rhombohedral Sc4AuZn3 (R-3m) by ML-r2SCAN => elastic constant C44 40.1 GPa
cubic Ba3Ru4Ge4 (I-43m) by ML-r2SCAN => elastic constant C44 45.2 GPa
hexagonal Mn3SnSi2 (P6/mmm) by ML-r2SCAN => elastic constant C44 77.4 GPa
Sc3ZnSnP (P63/mmc) by ML-r2SCAN => elastic constant C44 41.9 GPa
monoclinic Lu4C7 (P21/c) by ML-r2SCAN => elastic constant C44 70.1 GPa
orthorhombic Ta4In2N (Pbam) by ML-r2SCAN => elastic constant C44 85.0 GPa
tetragonal Ba5MgIn4 (P4/mmm) by ML-r2SCAN => elastic constant C44 22.7 GPa
Mg10Zn2InGa2Ag2 (Amm2) by ML-r2SCAN => elastic constant C44 23.8 GPa